Estimates for ideal, clean interfaces

- trigonal HfTe₂(0001)/rhombohedral TlBiTe₂(01-12): surrogate r²SCAN+rVV10 (remark: this method failed a lab check: work of separation) work of separation 0.2 J/m²
- hexagonal V₂AlC(0001)/cubic LuMg(100): surrogate r²SCAN+rVV10 work of separation 3.3 J/m²